| formula | method | remark | Ec(In0.25Al0.625Ga0.125N) - Ec(In0.125Al0.8125Ga0.0625N) [eV] |
|---|---|---|---|
| In0.125Al0.8125Ga0.0625N/In0.25Al0.625Ga0.125N on Mg0.0625Zn0.9375O(0001) | ML-HSE06 + SOC | this method failed a lab check | -0.5 |